Properties predicted by machine learning (not calculations):

When Ce1 Cs2 I8 Li1 in P2/m is calculated with ML-hybrid DFT (HSE06), the predicted band gap is 0.73 eV.
When Cu3 Mn1 Sn4 Zr24(110) surface in P2/m is calculated with ML-DFT (r2SCAN), the work function is 3.60 eV.
We ran ML-r2SCAN+rVV10 on Pt3Sn (111)/TiSi (110) (remark: this method failed a lab check) and found that its separation work is 3.21 J/m².
When amorphous 45.9Ta2O5·49.6WO3·4.5Bi2O3 is calculated with ML-r2SCAN with HSE06's shift (remark: a learned potential made the glass; this method failed a lab check), the predicted Tauc gap energy ET is 4.14 eV.
When the (101) surface of CuSO4 in Pnma is calculated with ML-r2SCAN+rVV10, the ionization potential is 7.67 eV.
When Ba1 Mg2 O7 Sn2 in I4/mmm is calculated with ML-DFT (r2SCAN) (remark: without LO-TO splitting), the maximum zone-center phonon frequency (no LO-TO splitting) is 727 cm-1.
We ran ML-DFT (r2SCAN) on N4 O1 Ti4 in I4/m and found that its incompressibility is 254 GPa.
When ScMnCo4Si4C in Pmma is calculated with ML-DFT (r2SCAN), the ωp is 2.47 eV.
When O7 Sn1 V2 in Pa-3 is calculated with ML-PBE0, the static dielectric constant κ is 8.4.
We ran ML-DFT (r2SCAN) on MnNGe in P-62m and found that its ΔHf is -0.16 eV per atom.
We ran ML-DFT (r2SCAN) on In5 Mg1 Rh6(010) surface in Cmmm and found that its work function is 4.56 eV.
We ran ML-r2SCAN+rVV10 with HSE06 band edges on Tl (0001)/β-gallia-type Al2O3 (100) and found that its n-type barrier height is 2.12 eV.
We ran ML-DFT (r2SCAN) on Tc in Ni at 750 K and found that its GB segregation free energy is -0.22 eV.
We ran ML-DFT (r2SCAN) on CoSn2 on top of 6H-SiC (000-1) and found that its interfacial energy σ is 1.35 J/m².
We ran ML-r2SCAN with HSE06's shift on amorphous B79Ge17Nb4 oxide (remark: a learned potential made the glass; this method failed a lab check) and found that its predicted Tauc gap energy ET is 5.63 eV.
We ran ML-DFT (r2SCAN) on amorphous Ti0.73Si0.27O1.66N0.226 (remark: a learned potential made the glass) and found that its formation energy is -2.66 eV per atom.